# Predictions of a model fitted to DFT for known or invented materials (not first-principles results)

According to ML-r2SCAN+rVV10 with HSE06 band edges, a Pmn2₁ Te₂SO₇(010)/Pn-3m Cu₂O(110) stack has an Ev(Te₂SO₇) - Ev(Cu₂O) of -3.7 eV.
According to ML-r2SCAN+rVV10 with HSE06 band edges, Fm-3m Mg2Si(110) on Fm-3m NaCl(100), fit 2 has an Ev(Mg₂Si) - Ev(NaCl) of 4.9 eV.